Learned estimates of DFT results for materials that may not exist (not first-principles results):

ML-r²SCAN gives Ge and Zr on each other's sites in Zr3Ge (space group P-4m2) (charge: 0) a ΔE for site exchange of a nearby atom pair of 2.01 eV. ML-r2SCAN+U predicts that Fe and Ti on each other's sites in Bi2FeTiO6 (space group Pm) (charge: 0) has a ΔE for site exchange of a nearby atom pair of 0.28 eV. ML-r²SCAN predicts that a single Cd ↔ As site swap in CdAs2 (space group I4122, tetragonal) (charge: 0) has a ΔE for site exchange of a nearby atom pair of 2.10 eV. ML-r2SCAN+U gives a single Mo ↔ V site swap in VMo12O20 (space group I23, cubic) (charge: 0) a ΔE for site exchange of a nearby atom pair of 0.32 eV.